| formula | functional | remark | mass per unit volume [g/cc] |
|---|---|---|---|
| amorphous 80HfO2–12SiO2–8ZrO2 (mol%) | ML-r2SCAN+rVV10 | a learned potential made the glass | 8.32 |
| amorphous 64.4SiO2–13B2O3–22.6HfO2 (mol%) | ML-r2SCAN+rVV10 | a learned potential made the glass | 3.41 |
| amorphous Hf87Al7Ti6 oxide | ML-r2SCAN+rVV10 | a learned potential made the glass | 8.89 |
| a-Si0.82B0.18O0.916N0.663 | ML-r2SCAN+rVV10 | a learned potential made the glass | 2.49 |